silicon nitride (10-10) (P6_3/m) contacted by LaRh (010) (Cmcm)
functional: ML-r²SCAN+rVV10 with HSE06 band edges
remark: this method failed a lab check
barrier height Φ_Bn: 3.6 eV

strontium titanate (100) (Pm-3m) contacted by Nb3Te (100) (Pm-3n)
functional: ML-r²SCAN+rVV10 with HSE06 band edges
remark: this method failed a lab check
barrier height Φ_Bn: 0.2 eV

iridium (111)/yttrium phosphate (100)
functional: ML-r²SCAN+rVV10 with HSE06 band edges
barrier height Φ_Bn: 4.2 eV

P63mc AlN(10-10) on Pm-3m SrTiO3(100), fit 4
functional: ML-r²SCAN+rVV10 with HSE06 band edges
E_v(film) - E_v(substrate): 0.9 eV

germanium/In0.3125Ga0.6875As0.5P0.5 heterojunction, (001) orientation, at the in-plane lattice constant of GaAs
functional: ML-HSE06 + spin-orbit coupling
remark: this method failed a lab check
E_v(first layer) - E_v(second layer): 0.7 eV

rhombohedral KZn2BO3Cl2 [R32], Na incorporated on the Zn sublattice (NaZn), in the growth that favours it most
functional: ML-r²SCAN with HSE06 band edges
remark: further charges may be stable
formation energy for E_F in the middle of the band gap: 0.8 eV

triclinic Mn6O7F5 [P1]
functional: ML-HSE
estimated energy gap: 2.1 eV

monoclinic URbCs2Se4 [P2/m]
functional: ML-r²SCAN+rVV10
hole mass: 1.7 m_0